Approximate values: calculated results with some random noise added.

Approximate r2SCAN | substitutional S on Ge or Si sites at the Ge/Si<sub>0.25</sub>Ge<sub>0.75</sub>(001) interface (1.59 x 10^14 cm^-2) (remark: the alloy is an ordered stand-in) | energy relative to the main interface site (in place of Si, in the second atomic layer of Si0.25Ge0.75) | about 0.2 eV
For Si_Al, Si_Ga or Si_In at the In<sub>0.5</sub>Al<sub>0.5</sub>As/In<sub>0.5</sub>Ga<sub>0.5</sub>As(001) interface (1.44 x 10^14 cm^-2), the approximate r2SCAN energy relative to the main interface site (in place of In, in the interior of In0.5Al0.5As) is about 0.23 eV.
At the approximate HSE06 level, the energy relative to the main interface site (as an interstitial, in the interface) for O (interstitial) at the boundary between the Si<sub>0.75</sub>Ge<sub>0.25</sub> layer and the underlying Si(110) (1.19 x 10^14 cm^-2) (remark: the alloy is an ordered stand-in) is about 0.0 eV.
Within the approximate r2SCAN approximation, the energy relative to the main interface site (in place of Si, in the third atomic layer of Si) for substitutional Mg on the Si site at the GaP/Si(001) interface (1.69 x 10^14 cm^-2) takes the value about 1.3 eV.
The table lists the approximate r2SCAN energy relative to the main interface site (in place of Si, in the third atomic layer of Si) for substitutional P on Ge or Si sites at the Ge/Si(111) interface (1.95 x 10^14 cm^-2) as -0.04 eV.
For reference, the approximate HSE06 energy relative to the main interface site (in place of Si, in the interior of Si0.5Ge0.5) for Zn in place of Ge or Si at the interface of Si0.5Ge0.5 on Si(111) (1.95×10¹⁴ per cm²) (remark: the alloy is an ordered stand-in) is about -0.08 eV.
For a system consisting of Te replacing Ge or Si at the interface between Si<sub>0.5</sub>Ge<sub>0.5</sub> and the Si(001) substrate (1.69 x 10^14 cm^-2) (remark: the alloy is an ordered stand-in), the approximate HSE06 energy relative to the main interface site (in place of Si, in the third atomic layer of Si) is about 0.01 eV.
We consider Mn in place of Al or Ga at the interface of Al0.5Ga0.5As on GaAs(001) (1.56×10¹⁴ per cm²), for which the approximate HSE06 energy relative to the main interface site (in place of Ga, in the interior of GaAs) is about -0.1 eV.
